Estimated by a model fitted to DFT

ML-predicted r2SCAN+rVV10 gives CeO<sub>2</sub>(110) grown on Bi<sub>2</sub>MgO<sub>6</sub>(110) a W<sub>sep</sub> of 1.41 J m-2. ML-predicted r2SCAN+rVV10 predicts that Nb<sub>2</sub>B<sub>3</sub>(010) grown on hexagonal NbN(10-10) has a W<sub>sep</sub> of 3.62 J m-2. ML-predicted r2SCAN+rVV10 predicts that Pnna BiTaO4(010) on I4/mmm KAgO(101) has a W<sub>sep</sub> of 0.8 J m-2. ML-predicted r2SCAN+rVV10 predicts that PdGa(100) grown on Rb<sub>2</sub>TeCl<sub>6</sub>(110) (remark: this method failed a lab check: work of separation) has a W<sub>sep</sub> of 0.33 J m-2. ML-predicted r2SCAN+rVV10 gives P63/mmc AuSn(0001) on Pm-3m Cu3Au(100) a W<sub>sep</sub> of 2.62 J m-2. ML-predicted r2SCAN+rVV10 gives Pm-3m TiIr3(110) on P42/mnm MgF2(110) (remark: this method failed a lab check: work of separation) a W<sub>sep</sub> of 0.79 J m-2. ML-predicted r2SCAN+rVV10 predicts that R32 Ni3Se2(01-12) on I-43d Y2C3(110) has a W<sub>sep</sub> of 2.11 J m-2. ML-predicted r2SCAN+rVV10 predicts that PbSe(100) grown on ErNiSb(110) has a W<sub>sep</sub> of 1.27 J m-2. ML-predicted r2SCAN+rVV10 predicts that β-Co(110) grown on Ca<sub>2</sub>Ge(011) (remark: this method failed a lab check: work of separation) has a W<sub>sep</sub> of 2.11 J m-2. ML-predicted r2SCAN+rVV10 gives Nb<sub>3</sub>Te<sub>4</sub>(10-10) grown on Cu<sub>2</sub>GeTe<sub>3</sub>(121) a W<sub>sep</sub> of 0.96 J m-2. ML-predicted r2SCAN+rVV10 gives CuS<sub>2</sub>(110) grown on HfGe<sub>2</sub>(021) a W<sub>sep</sub> of 1.39 J m-2. ML-predicted r2SCAN+rVV10 predicts that Pt<sub>2</sub>Si<sub>3</sub>(0001) grown on YB<sub>6</sub>(111) has a W<sub>sep</sub> of 2.07 J m-2. ML-predicted r2SCAN+rVV10 predicts that LaB<sub>6</sub>(111) grown on LaMg<sub>3</sub>(111) has a W<sub>sep</sub> of 1.79 J m-2. ML-predicted r2SCAN+rVV10 predicts that NbC(100) grown on LuRh<sub>2</sub>(111) has a W<sub>sep</sub> of 3.07 J m-2. ML-predicted r2SCAN+rVV10 predicts that P-62m Pd2Si(0001) on I4/mmm Mn2Au(001) has a W<sub>sep</sub> of 3.13 J m-2. ML-predicted r2SCAN+rVV10 predicts that SrHfO<sub>3</sub>(010) grown on TiNiSn(100) has a W<sub>sep</sub> of 1.61 J m-2. ML-predicted r2SCAN+rVV10 predicts that I4/mmm HfH2(101) on Pca21 Bi2MoO6(100) (remark: this method failed a lab check: work of separation) has a W<sub>sep</sub> of 1.43 J m-2. ML-predicted r2SCAN+rVV10 gives Bi<sub>2</sub>MoO<sub>6</sub>(110) grown on KCuO<sub>2</sub>(010) a W<sub>sep</sub> of 0.59 J m-2. ML-predicted r2SCAN+rVV10 predicts that Ca<sub>2</sub>Si(011) grown on TlAgTe(100) has a W<sub>sep</sub> of 1.38 J m-2. ML-predicted r2SCAN+rVV10 predicts that HfTe<sub>5</sub>(010) grown on RhTe(10-11) has a W<sub>sep</sub> of 0.87 J m-2. ML-predicted r2SCAN+rVV10 predicts that Pt(110) grown on CuInO<sub>2</sub>(11-20) (remark: this method failed a lab check: work of separation) has a W<sub>sep</sub> of 2.22 J m-2. ML-predicted r2SCAN+rVV10 gives monoclinic MoO<sub>2</sub>(10-1) grown on Ti<sub>3</sub>Se<sub>4</sub>(10-10) a W<sub>sep</sub> of 1.83 J m-2. ML-predicted r2SCAN+rVV10 gives PbTi<sub>3</sub>O<sub>7</sub>(001) grown on Ge<sub>2</sub>Sb<sub>2</sub>Te<sub>5</sub>(0001) a W<sub>sep</sub> of 0.31 J m-2. ML-predicted r2SCAN+rVV10 predicts that Ru(10-10) grown on V<sub>3</sub>B<sub>4</sub>(110) has a W<sub>sep</sub> of 5.29 J m-2.